formula  space group  system  method  median group speed of heat-conducting phonon modes [km/s]
VCrBa2O6  I4/mmm  at 300 K  ML-r²SCAN+U  3.43